Learned estimates of DFT results (not calculations):

| formula | symmetry | system | theory | remark | result |
|---|---|---|---|---|---|
| amorphous Zr0.39Zn0.35Ta0.18Cu0.08 | - | - | ML-r2SCAN meta-GGA | a learned potential made the glass | formation energy -0.02 eV per atom |
| Cd2SeTe(001) covered by WSi2 | - | - | ML-r2SCAN meta-GGA | - | γ_int 2.00 J/m2 |
| triclinic Cs3TlCl4 | P1, #1 | - | ML-r2SCAN+rVV10 | - | average electron effective mass 1.17 m_e |
| triclinic HfSn15H64 | P1, #1 | - | ML-r2SCAN meta-GGA | - | average electron effective mass 2.13 m_e |
| Sc2TiNb2SiB7 | I4mm | - | ML-r2SCAN meta-GGA | - | plasma frequency 3.62 eV |
| NaH(100) (Fm-3m) grown on Cu(111) (Fm-3m), lattice match 2 | - | - | ML-r2SCAN+rVV10 | this method failed a lab check | W_sep 1.14 J/m2 |
| YTaO4(010) with an Os(0001) overlayer | - | - | ML-r2SCAN+rVV10 with HSE06 band edges | - | n-SBH 1.35 eV |
| (3 1 0)-oriented orthorhombic Cs2TeSe2 surface | Cmc21, #36 | from the bulk band edges | ML-HSE06 hybrid DFT | - | IP 4.23 eV |
| amorphous Ge0.27Sb0.25Se0.48 | - | - | ML-HSE06 hybrid DFT | a learned potential made the glass | predicted band gap (tail states excluded) 1.63 eV |
| rhombohedral Ra3Sc4O9 | R-3m, #166 | - | ML-HSE06 hybrid DFT | - | high-frequency dielectric constant ε∞ 4.09 |
| Fm-3m NdS(100) on F-43m GaN(110) | - | - | ML-r2SCAN+rVV10 with HSE06 band edges | this method failed a lab check; 4f levels left out | n-SBH 0.67 eV |
| InAlP2(110) covered by Pd2Si | - | - | ML-r2SCAN meta-GGA | - | γ_int 0.94 J/m2 |
| rutile-type TiO2(110) with a Sc(0001) overlayer | - | - | ML-r2SCAN+rVV10 | this method failed a lab check | W_sep 3.88 J/m2 |
| orthorhombic ordered Cs0.8Na0.2Cl | Immm, #71 | - | ML-HSE06 hybrid DFT | - | predicted VBM–CBM gap 6.07 eV |
| AlN(000-1) covered by Ca | - | - | ML-r2SCAN with HSE06 band edges | this method failed a lab check | n-SBH 2.41 eV |
| amorphous Al0.89W0.11O1.665 | - | - | ML-r2SCAN meta-GGA | a learned potential made the glass | total dielectric constant (electronic + ionic) 8.9 |
| tetragonal Pd9Cu2Te | P4/mmm, #123 | - | ML-r2SCAN meta-GGA | - | formation energy -0.10 eV per atom |
| aluminum containing dissolved iodine at 400 kelvin | - | - | ML-r2SCAN meta-GGA | - | free energy of solute segregation to grain boundaries -1.81 eV |
| pyrochlore neodymium tin oxide | - | tin self-interstitial | ML-r2SCAN with HSE06 band edges | further charges may be stable; 4f levels left out | E(0/+) - E_VBM 4.03 eV |
| orthorhombic SrRhAs2 | Cmcm, #63 | - | ML-r2SCAN meta-GGA | - | formation energy -0.90 eV per atom |
| BaAgSb(10-12) (P63/mmc)/As2Se3(010) (P21/c) interface | - | - | ML-r2SCAN+rVV10 with HSE06 band edges | - | valence band step from As2Se3 to BaAgSb 1.46 eV |
| hexagonal stannic sulfide | P63mc, #186 | antimony-on-tin substitution, growth conditions giving the lowest defect formation energy | ML-r2SCAN+rVV10 with HSE06 band edges | further charges may be stable | formation energy with the Fermi level at midgap 0.16 eV |
| TlMn2InCl6 | C2/c | - | ML-HSE06 hybrid DFT | - | predicted VBM–CBM gap 4.21 eV |
| two-layer AlSeBr slab | - | - | ML-r2SCAN+rVV10 | this method failed a lab check | work of separation W_sep 0.186 J/m2 |